At the ML-DFT (r2SCAN) level, the interchange of one Cu atom and one Zn atom in rhombohedral Cu3ZnGa3 [R-3m, No. 166] (charge: 0) shows an antisite pair formation energy (nearby sites) of 0.1 eV.

According to ML-HSE06 with spin–orbit coupling, the interface of InSb0.125As0.875 with AlSb grown on In0.3125Ga0.6875Sb(001) (remark: this method failed a lab check) has a VBO (InAs0.875Sb0.125 − AlSb) of 0.0 eV.

According to ML-r²SCAN with HSE06 band edges, Li(Cd) in trigonal K2Cd2Si2O7 [P-31m, No. 162] (remark: further charges may be stable) has an E(0/-1) - E_VBM of 1.3 eV.

At the ML-DFT (r2SCAN) level, Co3In2Al [P4/mmm] shows an unscreened plasma frequency of 3.3 eV.